Compound & Symmetry & Method & Distance to the next conduction band of its spin [eV] \\
\hline
Ce2SeI2F2 & R-3m & ML-r2SCAN+rVV10 & 0.02 \\
NpRb₂Te₄Y & P2/m & ML-r2SCAN+rVV10 & 0.04 \\
CoO₆Si₂Te & C2/c & ML-r2SCAN+U & 0.01 \\
Ag₂MnSe₄Sn & I4̄2m & ML-r2SCAN & 1.38 \\
C8H22CeI3O3 & P-1 & ML-r2SCAN+rVV10 & 0.03 \\
Mo₁₂O₄₇TeZr₆ & Cm & ML-r2SCAN+rVV10 & 0.09 \\
CrO₅S₂ & Pbcn & ML-r2SCAN+U & 0.03 \\
Cs₂I₂NiO₆V₂ & Pmn2₁ & ML-r2SCAN+U & 0.01 \\
AgBa₂F₁₂Mn₂ & P1̄ & ML-r2SCAN & 0.60 \\
MnNbO₆Ra₂ & I4/mmm & ML-r2SCAN+U & 1.36 \\
MnSe₃SrZn & Amm2 & ML-r2SCAN & 0.24 \\
Ba₃Cu₃S₁₁SiV₃ & P2/c & ML-r2SCAN & 0.01 \\
K₂MnO₁₁U₃ & R3̄c & ML-r2SCAN+U & 0.00 \\
MoO₈Sr₄Ti & C2/m & ML-r2SCAN+U & 0.73 \\
CoF₇La & P2₁/c & ML-r2SCAN+U & 0.00 \\
CaCeH₆Tc & F4̄3m & ML-r2SCAN & 0.05 \\
CrCuO₃ & P2₁/m & ML-r2SCAN+U & 0.03 \\
Gd₃S₆Y & P2₁/m & ML-r2SCAN & 0.41 \\
La4V5Si4O22 & P-1 & ML-r2SCAN+U & 0.08 \\
As₄O₁₂V & P2₁ & ML-r2SCAN+U & 0.02 \\
Cl₈HgNpTl₂ & P1 & ML-r2SCAN+rVV10 & 0.04 \\
Ca₃Hf₄MnO₁₂ & P4/ncc & ML-r2SCAN+U & 0.14 \\
In₂KO₆Pu & R3 & ML-r2SCAN & 0.06 \\
Co₂F₉Rb₃ & C2/c & ML-r2SCAN+U & 0.01 \\
CrFr₂H₆Li & P3̄m1 & ML-r2SCAN & 0.17 \\
MnO₅Se₂ & C2/c & ML-r2SCAN+U & 0.06 \\
FeCr(BO3)2 & R-3 & ML-r2SCAN+U & 0.03 \\
CuGe₄O₁₂V₂ & P1̄ & ML-r2SCAN+U & 0.17 \\
Li2Co2B12O21 & C2/c & ML-r2SCAN+U & 0.00 \\
CrNbO₆Sn & P4₂nm & ML-r2SCAN+U & 0.12 \\
HKO₈P₂V & Pc & ML-r2SCAN+U & 0.01 \\
Cl₂CuH₂₆N₂O₂W₁₆ & P1̄ & ML-r2SCAN+rVV10 & 0.18 \\